Provenance: each value below was estimated by a machine-learned model emulating the named method, and none was calculated or measured. Some random noise has been added.

We consider Cu(001) bonded to TiC(110) (rock salt type) with 13.9 H atoms per square nanometre in between (remark: not checked against measurements), for which the ML-estimated DFT (r2SCAN) relaxed work of separation is 1.34 J m-2.
Within ML-estimated r2SCAN+rVV10, the relaxed work of separation (impurity left on the energetically preferred surface) for Pd(111) on IrO2(110) (rutile type) with 10.0 atoms of Cl per square nanometre between them (remark: this method has passed no lab check, and failed one on pairs that react) comes to 1.43 J m-2.
In ML-estimated hybrid DFT (HSE06), the E<sub>bind</sub> (energy cost of separating the pair) for neutral pair from neutral constituents associated with the Mn<sub>Si</sub>–F<sub>i</sub> pair in silicon is 1.3 eV.
For a system consisting of C on Zr's site next to interstitial Li in monoclinic ZrO2 (P21/c), the ML-estimated hybrid DFT (HSE06) pair binding energy (neutral defects, energy released on pairing) is 2.2 eV.
With ML-estimated r2SCAN+rVV10, the impurity-modified work of separation for Ir(111) deposited over 3.1e14 O atoms per square centimetre on KCl(001) (rock salt type) (remark: this method failed a lab check: a work of adhesion's change between two substrates) is 0.4 J m-2.
Based on ML-estimated r2SCAN+rVV10, the relaxed work of separation (cost per unit area of detaching the film, with the impurity on the more favourable face) for the TiN(001)/TiO2-terminated SrTiO3(001) (cubic perovskite type) stack with 1.1e15 O atoms per square centimetre between the layers (remark: this method failed a lab check: a work of adhesion's change between two substrates) is estimated at 1.7 J m-2.
In the case of a single H interstitial at the junction of Au and Si(100) (remark: an idealized interface), the dopant segregation energy (best interface site relative to the semiconductor interior, negative if the interface is preferred) from ML-estimated DFT (r2SCAN) is -0.8 eV.
Note on Cu on W's site next to interstitial Ni in 2H-WS2 (P63/mmc): binding energy E<sub>b</sub> (positive = bound) for neutral defects with ML-estimated hybrid DFT (HSE06) is 1.7 eV.
We report the ML-estimated hybrid DFT (HSE06) association energy (energy cost of separating the pair) for neutral defects for the sulfur-fluorine pair (S_i–F_O) in wurtzite zinc(II) oxide (P63mc) as 1.42 eV.
For a system consisting of interstitial tungsten paired with a titanium atom occupying an aluminum lattice site in zinc-blende aluminium arsenide, the ML-estimated hybrid DFT (HSE06) binding energy E_b for neutral defects (energy released on pairing) is about 1.04 eV.
The relaxed work of adhesion obtained with ML-estimated r2SCAN+rVV10 for the Re(0001)/TiC(110) (rock salt type) stack with 13.6 C atoms per square nanometre between the layers (remark: this method has passed no lab check, and failed one on pairs that react) is about 4.48 J m-2.
We report the ML-estimated hybrid DFT (HSE06) binding energy (energy released when two neutral defects form a neutral pair) for an extra Ta atom on the monolayer captured by a vacant W site in single-layer WS2 as 7.07 eV.
What does ML-estimated DFT (r2SCAN) give for the relaxed separation work (lower of the values for leaving the impurity on the film or on the substrate) of the NiAl(110)/Si-terminated Ti3SiC2(0001) (312 MAX type) junction incorporating O impurities at 3.4e14 cm⁻² (remark: not checked against measurements)? 2.0 J m-2.
The predicted incremental interstitial binding energy for interstitial Co trapped by the S3V cluster in diamond cubic Si (Fd-3m) (remark: all defects neutral), using ML-estimated hybrid DFT (HSE06), is 1.7 eV.
If ML-estimated r2SCAN+rVV10 is used for IrO2(100) (rutile type) coated with Pt(001), with an amount of N equivalent to 1/4 ML at the boundary (remark: this method has passed no lab check, and failed one on pairs that react), the resulting interfacial work of separation (both surfaces relaxed, impurity retained by the one that binds it more strongly) is about 2.7 J m-2.
